ML estimates for real and hypothetical materials (not first-principles results).

When copper(I) tetrachloroaluminate (CuAlCl4) in P-31m is calculated with ML-r2SCAN shifted to the HSE06 gap, the birefringence at long wavelengths is 0.041.
We ran ML-r2SCAN shifted to the HSE06 gap on CeRh2O5 (cerium rhodium oxide) in Pnma and found that its birefringence at long wavelengths is 0.131.
We ran ML-r2SCAN+rVV10 shifted to the HSE06 gap on K2InGaTe4 (potassium indium gallium telluride) in I-4 and found that its birefringence at long wavelengths is 0.159.
When Cs2Ce(PO4)2 in I41/amd is calculated with ML-r2SCAN shifted to the HSE06 gap, the birefringence at long wavelengths is 0.032.
When K12H21ClO3Ge2 in P-1 is calculated with ML-r2SCAN+rVV10 shifted to the HSE06 gap, the birefringence at long wavelengths is 0.0097.
We ran ML-r2SCAN shifted to the HSE06 gap on Mg7BeNb7CdGa7O37 in P-1 and found that its birefringence at long wavelengths is 0.067.
When K2Rb3Mg2TlF10 in Immm is calculated with ML-r2SCAN shifted to the HSE06 gap, the birefringence at long wavelengths is 0.0109.
When La2AlCr2SbO12 in C2 is calculated with ML-r2SCAN shifted to the HSE06 gap, the birefringence at long wavelengths is 0.107.